Machine-learning estimates (not calculations)

Task: estimate the ML-DFT-r2SCAN result for a VRh$_3$/ZnO(000$\bar{1}$) stack.
Answer: interfacial energy σ 1.2 J/m²

Task: estimate the ML-DFT-r2SCAN result for a V$_3$Si/Ga$_2$AsSb(110) stack.
Answer: interfacial energy σ 1.0 J/m²

Q: What does ML-DFT-r2SCAN give for an Er$_3$Si$_5$/diamond(111) stack?
A: The interfacial energy σ is 2.7 J/m².

Task: estimate the ML-DFT-r2SCAN result for a HfN/InGaP$_2$(001) stack.
Answer: interfacial energy σ 1.1 J/m²

Task: estimate the ML-DFT-r2SCAN result for a Zr$_2$Cu/3C-SiC(110) stack.
Answer: interfacial energy σ 1.1 J/m²

Task: estimate the ML-DFT-r2SCAN result for a Pd$_3$Pb/Si(100) stack.
Answer: interfacial energy σ -0.6 J/m²

Task: estimate the ML-DFT-r2SCAN result for a HfRh$_3$/InGaP$_2$(110) stack.
Answer: interfacial energy σ -0.1 J/m²

Task: estimate the ML-DFT-r2SCAN result for VPt on GaP(110).
Answer: interfacial energy σ 0.8 J/m²